| compound | symmetry | theory | surface energy [J/m2] |
|---|---|---|---|
| Mo6Zr3Si2(1 1 0) surface | Im-3m, cubic | ML-r²SCAN | 2.35 |